# Properties predicted by machine learning (not first-principles results)

We ran ML-r2SCAN+rVV10 with HSE06 band edges on trigonal Ta2Si (0001) on a rhombohedral Bi2Te3 (0001) substrate (remark: this method failed a lab check) and found that its electron Schottky barrier is -0.64 eV. When a cubic ZrCoBi (110)/orthorhombic SiSe2 (010) junction is calculated with ML-r2SCAN+rVV10 with HSE06 band edges, the VBO (ZrCoBi relative to SiSe2) is 1.36 eV. We ran ML-r2SCAN+rVV10 on a neutral Ge monovacancy (VGe) in orthorhombic Mn2GeS4 in Pnma (germanium chemical potential at its upper limit) and found that its E_f is 2.95 eV. We ran ML-r2SCAN+rVV10 on amorphous Ta40Ba29Al17Hf14 oxide (remark: a learned potential made the glass) and found that its mass per unit volume is 6.64 g/cm³. We ran ML-r²SCAN on cubic YPdSb (yttrium palladium antimonide) in F-43m and found that its α_V/3 at 300 K is 10.8 ppm/°C. When NaCaSnS3 in C2/m is calculated with ML-HSE06, the estimated energy band gap is 1.68 eV. When non-crystalline As33Te67 (at.%) is calculated with ML-r2SCAN+rVV10 (remark: a learned potential made the glass), the mass per unit volume is 5.47 g/cm³. When YGaB2O6 in C2/c is calculated with ML-r²SCAN, the high-frequency dielectric constant ε_∞ (r2SCAN) is 3.46. When Y4N2Te3 in Pnna is calculated with ML-r2SCAN+rVV10, the effective mass (holes) is 0.52 m_0. We ran ML-r2SCAN+rVV10 on 2L-GaSiTe (remark: this method failed a lab check) and found that its work of adhesion (W_ad) is 0.255 J/m². We ran ML-r2SCAN with HSE06's shift on non-crystalline Zr0.67P0.33O1.367N0.532 (remark: a learned potential made the glass; this method failed a lab check) and found that its estimated Tauc gap is 3.78 eV. We ran ML-r²SCAN on crystalline Ir3AlV4 on amorphous Al2O3 (remark: a learned potential made the glass; this method failed a lab check) and found that its gate electrode EWF is 4.40 eV. When Ca2TiGeO6 in R-3 is calculated with ML-r2SCANh, the static dielectric constant κ is 34.0. We ran ML-r2SCAN+rVV10 on amorphous Hf70Mg28Si2 oxide (remark: a learned potential made the glass) and found that its mass per unit volume is 8.12 g/cm³. We ran ML-r²SCAN on a (10-13)-oriented hexagonal FrAs4O6Br surface in P63mc and found that its surface formation energy is 0.29 J/m². We ran ML-r²SCAN on the (10-3) surface of Sc4Ni2In5 in P2/m and found that its vacuum work function is 4.05 eV. When Bi vacancy hopping in orthorhombic Bi2O2S in Pnnm (ion charge: 3, path: the easiest) is calculated with ML-r2SCAN on a learned potential's paths, the migration energy barrier is 2.04 eV. When Na(110) on AlF3(11−20) (rhombohedral trifluoride structure) is calculated with ML-r2SCAN+rVV10 with HSE06 band edges, the electron Schottky barrier is 1.48 eV. We ran ML-r²SCAN on amorphous Si58Y30Sc12 oxynitride with 32% N (remark: a learned potential made the glass) and found that its energy of formation is -2.64 eV/atom. We ran ML-r2SCAN with hybrid band edges on GaN with an a-Y0.7Hf0.3O1.65 overlayer (remark: a learned potential made the glass; this method failed a lab check) and found that its conduction-band offset ΔE_c (barrier for electrons) is 1.56 eV. We ran ML-r2SCAN+rVV10 with HSE06 band edges on Pt (111) on MgO (110) (rock salt type) and found that its electron Schottky barrier is 3.63 eV. When Mo on Th's site in Tl4ThMo4O16 in C2/c is calculated with ML-HSE06 (remark: further charges may be stable), the charge-state transition level (0/−1) referenced to the VBM is 2.88 eV. We ran ML-r2SCAN+U on Y4Cu2O7 in C2/m (remark: without LO-TO splitting) and found that its highest phonon wavenumber at q = 0 (without LO–TO splitting) is 683 cm^-1. We ran ML-r²SCAN on monoclinic NaNpCu2Ge2O8 in C2/c and found that its effective mass (holes) is 12.1 m_0. We ran ML-HSE06 on Cu3USe4 in P-43m and found that its estimated energy band gap is 1.35 eV. When Ga (010) on TiO2-ended BaTiO3 (001) (cubic perovskite type) is calculated with ML-r2SCAN+rVV10 with HSE06 band edges, the electron Schottky barrier is -0.02 eV. We ran ML-r2SCAN+U on Al10Fe5Si6Ge4O40 in P-1 and found that its bulk modulus B is 183 GPa. We ran ML-r2SCAN+rVV10 on Si4SbS4 in P3m1 and found that its bulk modulus B is 30.4 GPa. We ran ML-HSE06 + spin-orbit coupling on the Sn/Ge0.40625Si0.59375 heterojunction on Ge(110) (remark: this method failed a lab check) and found that its VBO (Sn relative to Si0.59375Ge0.40625) is 0.62 eV. We ran ML-r2SCAN+rVV10 on non-crystalline HfO1.479N0.347 (remark: a learned potential made the glass) and found that its Young modulus is 160 GPa. When monoclinic Mg4PdBi intermetallic in C2/m is calculated with ML-r²SCAN, the bare plasma frequency ω_pl is 4.55 eV. When orthorhombic SmMo2Rh10 intermetallic in Immm is calculated with ML-r²SCAN (remark: 4f levels left out), the estimated energy band gap is 0.00 eV.